Estimates, from a fitted model

Columns: ML-estimated forbidden gap [eV]; ML-estimated volume per atom [Å³ per atom]; ML-estimated static dielectric constant; ML-estimated Debye temperature [kelvins]
K$_{0.85}$Na$_{0.15}$TiAsO$_5$ 3.29 14.27 16.8 450
Nb$_2$Ca$_3$O$_8$ 4.64 13.20 15.9 470
InMnSe0.6S1.4O7 3.95 13.57 8.4 330
Ca$_2$Rb$_2$O$_3$ 4.24 19.70 11.8 320
MgZr$_{0.05}$Ge$_{0.95}$O$_3$ 5.73 10.03 10.4 680
Ag$_3$Sb$_{0.4}$As$_{0.6}$S$_3$ 1.94 21.4 22.4 140
Ag$_2$Ta$_2$BaO$_7$ 3.18 13.74 82 340
Na$_3$La$_{0.25}$Y$_{0.75}$Br$_6$ 4.92 30.8 6.9 170